β-Al0.5Ga1.5O3/β-In0.5Ga1.5O3 on β-Al0.5In0.5GaO3(−201) by an ML model of a dielectric-dependent hybrid with spin–orbit coupling (remark: this method failed a lab check) → valence band offset ΔE_v (positive if lower in β-In0.5Ga1.5O3) -0.16 eV
Y0.5Bi0.5ScO3/LaScO3 on Sr0.5Pb0.5Hf0.5Sn0.5O3(001) by an ML model of a dielectric-dependent hybrid with spin–orbit coupling (remark: this method failed a lab check) → valence band offset ΔE_v (positive if lower in LaScO3) 0.77 eV